Surrogate-model predictions for real and hypothetical materials (not calculations).

ML-DFT (r2SCAN) gives Nb4N5 on an AlN(0001) substrate a γ_int of 1.21 J m-2.

ML-DFT (r2SCAN) predicts that ScZn on a ZnSe(001) substrate has a γ_int of -0.64 J m-2.

ML-DFT (r2SCAN) gives V3Pt on an AlN(0001) substrate a γ_int of 2.45 J m-2.

ML-DFT (r2SCAN) predicts that Cr3Ga on Ga2AsP(001) has a γ_int of 1.58 J m-2.

ML-DFT (r2SCAN) predicts that LaPt5 on AlGaN2(0001) has a γ_int of 1.01 J m-2.

ML-DFT (r2SCAN) predicts that LaGa2 on Si(001), with segregated Zr has a γ_int of 0.37 J m-2.

ML-DFT (r2SCAN) predicts that Er5Si3 on a Si(111) substrate, with Ti segregated at the interface has a γ_int of 0.34 J m-2.

ML-DFT (r2SCAN) gives Nb3Os on a Si(100) substrate, with Sb segregated at the interface a γ_int of 0.66 J m-2.

ML-DFT (r2SCAN) gives Nb3Pt on a GaN(10-10) substrate a γ_int of 1.31 J m-2.

ML-DFT (r2SCAN) predicts that Ti2Pd3 on an AlSb(001) substrate has a γ_int of 0.21 J m-2.

ML-DFT (r2SCAN) gives YH2 on an AlSb(001) substrate a γ_int of 0.07 J m-2.

ML-DFT (r2SCAN) gives Pd5B2 on a H-terminated diamond(110) substrate a γ_int of 0.54 J m-2.

ML-DFT (r2SCAN) predicts that CuGa2 on diamond(001) has a γ_int of 3.81 J m-2.

ML-DFT (r2SCAN) gives Ru2B3 on an In2AsP(001) substrate a γ_int of 1.19 J m-2.

ML-DFT (r2SCAN) predicts that Sc5Si3 on ZnSe(001) has a γ_int of -0.80 J m-2.

ML-DFT (r2SCAN) gives VRh3 on an AlN(000-1) substrate a γ_int of 2.23 J m-2.

ML-DFT (r2SCAN) gives TaPd2 on InAlP2(110) a γ_int of 0.53 J m-2.

ML-DFT (r2SCAN) gives Co2Si on a ZnO(000-1) substrate a γ_int of 1.15 J m-2.

ML-DFT (r2SCAN) predicts that Mo3P on GaN(0001) has a γ_int of 1.62 J m-2.

ML-DFT (r2SCAN) gives Ca2N on a BeTe(001) substrate a γ_int of -1.03 J m-2.

ML-DFT (r2SCAN) gives ZrH on a CdSe(10-10) substrate a γ_int of -0.67 J m-2.

ML-DFT (r2SCAN) predicts that CrSi on an AlGaAs2(001) substrate has a γ_int of 1.88 J m-2.

ML-DFT (r2SCAN) predicts that ZrNi3 on a SiGe(100) substrate has a γ_int of 0.39 J m-2.

ML-DFT (r2SCAN) predicts that Y3Au2 on a 3C-SiC(100) substrate has a γ_int of 1.40 J m-2.

ML-DFT (r2SCAN) predicts that YPt2 on a Ga2AsSb(001) substrate has a γ_int of 0.30 J m-2.

ML-DFT (r2SCAN) gives Ni3Sn4 on an AlN(000-1) substrate a γ_int of 2.07 J m-2.

ML-DFT (r2SCAN) gives ZrVSi on a GaN(000-1) substrate a γ_int of 0.46 J m-2.

ML-DFT (r2SCAN) gives Zr3Cu4Si2 on a 4H-SiC(0001) substrate a γ_int of 1.07 J m-2.

ML-DFT (r2SCAN) predicts that WB2 on an AlAs(001) substrate has a γ_int of 1.90 J m-2.

ML-DFT (r2SCAN) predicts that HfSi on an AlGaN2(10-10) substrate has a γ_int of 1.02 J m-2.

ML-DFT (r2SCAN) gives VB on a CdSe(0001) substrate a γ_int of 1.83 J m-2.

ML-DFT (r2SCAN) predicts that Mo3Si on a GaN(000-1) substrate has a γ_int of 1.76 J m-2.